Predictions of a model fitted to DFT for known or invented materials (not first-principles results).

At the ML-r2SCANh level, Mg7Hg8NiS16 (C2/m) shows a formation energy from the elements of -0.85 eV per atom. According to ML-r2SCAN meta-GGA, Co3Mn3Sb2 (R3m) has a formation energy from the elements of -0.11 eV per atom. At the ML-r2SCAN+U+rVV10 level, CeI4Sr (C2/c) shows a formation energy from the elements of -1.76 eV per atom. According to ML-r2SCAN meta-GGA, AlCuHg2Te4 (I-42m) has a formation energy from the elements of -0.30 eV per atom. At the ML-r2SCAN meta-GGA level, Ag6Ca2Ga (R-3m) shows a formation energy from the elements of -0.20 eV per atom. At the ML-r2SCAN meta-GGA level, S3ScTm (R3c) shows a formation energy from the elements of -2.28 eV per atom. According to ML-r2SCAN meta-GGA, LaSn3Zn (I4mm) has a formation energy from the elements of -0.35 eV per atom. At the ML-r2SCAN meta-GGA level, Al8Mn2Si (Cmcm) shows a formation energy from the elements of -0.12 eV per atom. At the ML-HSE06 hybrid DFT level, P4SSc4Zn (Cm) shows a formation energy from the elements of -1.48 eV per atom. At the ML-r2SCAN meta-GGA level, Au3MgSc (Pmmm) shows a formation energy from the elements of -0.69 eV per atom. According to ML-r2SCAN meta-GGA, AlCr3Fe4 (Pmmm) has a formation energy from the elements of 0.10 eV per atom. According to ML-vdW-DF3-opt2, CrMg3Se4 (P4/mmm) has a formation energy from the elements of -1.01 eV per atom. According to ML-DFT (PBEsol), AlBiLa3Se3 (Pm-3m) has a formation energy from the elements of -1.43 eV per atom. According to ML-r2SCAN+rVV10, P6Ru4Ti11Zn3 (R-3m) has a formation energy from the elements of -0.92 eV per atom. According to ML-r2SCAN+rVV10, AsBeCa2P (C2/m) has a formation energy from the elements of -1.12 eV per atom. At the ML-r2SCAN+rVV10 level, Na3Co3As6Pd10Au3 (P63/mmc) shows a formation energy from the elements of -0.31 eV per atom.